| crystal | theory | remark | Young modulus [GPa] |
|---|---|---|---|
| non-crystalline silicon-antimony-selenium-sulfur (20 at.% Si, 22 at.% Sb, 43 at.% Se and 15 at.% S) | ML-r2SCAN+rVV10 | a learned potential made the glass | 15.7 |
| amorphous Si68Mg26B6 oxynitride with 50% N | ML-r2SCAN+rVV10 | a learned potential made the glass | 149 |
| non-crystalline Si$_{0.847}$C$_{0.153}$:H (28 at.% H, 2.357 g/cm3) | ML-r2SCAN+rVV10 | a learned potential made the glass | 112 |
| amorphous Zr50Si35Mg15 | ML-r²SCAN | a learned potential made the glass; the modulus is about 15% above a fully relaxed glass's | 117 |
| amorphous La74In19Sb7 | ML-r2SCAN+rVV10 | a learned potential made the glass | 35.4 |
| non-crystalline Ta$_{18.2}$Ti$_{15.5}$O$_{46.5}$N$_{19.9}$ | ML-r2SCAN+rVV10 | a learned potential made the glass | 135 |
| amorphous nickel-iron-boron (55 at.% Ni, 30 at.% Fe and 15 at.% B) | ML-r²SCAN | a learned potential made the glass; the modulus is about 15% above a fully relaxed glass's | 138 |
| non-crystalline barium-tellurium-sulfur (26 at.% Ba, 32 at.% Te and 42 at.% S) | ML-r2SCAN+rVV10 | a learned potential made the glass | 24.2 |
| amorphous Sb52Pt31Al17 oxide | ML-r2SCAN+rVV10 | a learned potential made the glass | 87 |
| amorphous tungsten-silicon (63 at.% W and 37 at.% Si) | ML-r²SCAN | a learned potential made the glass; the modulus is about 15% above a fully relaxed glass's | 229 |
| amorphous C67B15H11N7 at 2.111 g/cm³ | ML-r2SCAN+rVV10 | a learned potential made the glass | 217 |
| amorphous Ta57Ti34Nb9 oxide | ML-r2SCAN+rVV10 | a learned potential made the glass | 96 |
| non-crystalline Zn$_{24.1}$P$_{10.1}$Ta$_{4.7}$O$_{61.1}$ | ML-r2SCAN+rVV10 | a learned potential made the glass | 78 |
| non-crystalline Si$_{0.442}$C$_{0.558}$:H (14 at.% H, 2.226 g/cm3) | ML-r2SCAN+rVV10 | a learned potential made the glass | 175 |
| non-crystalline Al$_{19}$Ta$_{11.4}$Si$_{4.2}$O$_{65.4}$ | ML-r2SCAN+rVV10 | a learned potential made the glass | 112 |
| non-crystalline antimony-tellurium-selenium (18 at.% Sb, 41 at.% Te and 41 at.% Se) | ML-r2SCAN+rVV10 | a learned potential made the glass | 18.9 |
| non-crystalline Nb$_{19.5}$Ti$_{10.5}$O$_{69.9}$ | ML-r2SCAN+rVV10 | a learned potential made the glass | 82 |
| non-crystalline Hf$_{22.7}$Ta$_{5.8}$Si$_{3.9}$O$_{67.6}$ | ML-r2SCAN+rVV10 | a learned potential made the glass | 127 |
| non-crystalline nickel-silicon-hydrogen (85 at.% Ni, 11 at.% Si and 4 at.% H, 2.803 g/cm3) | ML-r2SCAN+rVV10 | a learned potential made the glass | 202 |
| amorphous P55Te45 oxide | ML-r2SCAN+rVV10 | a learned potential made the glass | 51.7 |
| non-crystalline germanium-antimony-tellurium-sulfur (22 at.% Ge, 22 at.% Sb, 22 at.% Te and 34 at.% S) | ML-r2SCAN+rVV10 | a learned potential made the glass | 22.7 |
| amorphous Mg7Sn54S39 | ML-r2SCAN+rVV10 | a learned potential made the glass | 36.8 |
| non-crystalline arsenic-tellurium-sulfur (3 at.% As, 64 at.% Te and 33 at.% S) | ML-r2SCAN+rVV10 | a learned potential made the glass | 17.6 |
| non-crystalline (Hf$_{0.52}$Ge$_{0.33}$Si$_{0.15}$)O$_{2}$ | ML-r2SCAN+rVV10 | a learned potential made the glass | 99 |
| non-crystalline Zn$_{21.5}$Hf$_{13}$Ge$_{6.1}$O$_{59.5}$ | ML-r2SCAN+rVV10 | a learned potential made the glass | 105 |
| non-crystalline (La$_{0.71}$Al$_{0.29}$)$_{2}$O$_{3}$ | ML-r2SCAN+rVV10 | a learned potential made the glass | 85 |
| glassy hafnium niobium oxide (Nb/(Hf+Nb) = 0.26) | ML-r2SCAN+rVV10 | a learned potential made the glass | 130 |
| non-crystalline gallium-germanium-selenium (46 at.% Ga, 28 at.% Ge and 26 at.% Se) | ML-r2SCAN+rVV10 | a learned potential made the glass | 69 |
| amorphous Al40Si31Hf16Ti13 oxide | ML-r2SCAN+rVV10 | a learned potential made the glass | 110 |
| amorphous iron-zirconium-gallium-silicon (74 at.% Fe, 11 at.% Zr, 2 at.% Ga and 13 at.% Si) | ML-r²SCAN | a learned potential made the glass; the modulus is about 15% above a fully relaxed glass's | 137 |
| non-crystalline tin-tellurium-sulfur (10 at.% Sn, 85 at.% Te and 5 at.% S) | ML-r2SCAN+rVV10 | a learned potential made the glass | 20.9 |
| non-crystalline Al$_{25.1}$Si$_{16.8}$O$_{32}$N$_{26.2}$ | ML-r2SCAN+rVV10 | a learned potential made the glass | 182 |